Estimated by a model fitted to DFT

The Al_Zr-As_Zr complex in m-ZrO2 was studied in surrogate HSE06, where its binding energy, neutral complex from neutral partners equals 3.06 eV.